Properties predicted by machine learning for real and hypothetical materials:

We ran ML-r²SCAN on the magnesium zirconium selenide Mg2ZrSe4 (space group P4_122, #91) and found that its predicted smallest direct band-gap energy Eg,dir is 1.41 eV. When the potassium calcium plutonium oxide K3Ca2PuO6 (space group C2/m, #12) is calculated with ML-r²SCAN+U, the predicted smallest direct band-gap energy Eg,dir is 2.11 eV. When SrBi4O20P4 (space group P1, #1) is calculated with ML-HSE, the predicted smallest direct band-gap energy Eg,dir is 2.80 eV. When the scandium indium tin bromide ScInSnBr6 (space group P312, #149) is calculated with ML-HSE, the predicted smallest direct band-gap energy Eg,dir is 3.05 eV. We ran ML-r²SCAN on Tm2Ge2O7 (space group P41212) (remark: 4f levels left out) and found that its predicted smallest direct band-gap energy Eg,dir is 4.57 eV. We ran ML-r²SCAN+rVV10 on CdHgPCl (space group Pna2_1, #33) and found that its predicted smallest direct band-gap energy Eg,dir is 2.05 eV. When Ga3Ti9Sc4Mg6AsO37 (space group P2_1, #4) is calculated with ML-HSE, the predicted smallest direct band-gap energy Eg,dir is 4.69 eV. We ran ML-r²SCAN on NbInB2O6 (space group Pmn2_1, #31) and found that its predicted smallest direct band-gap energy Eg,dir is 2.69 eV.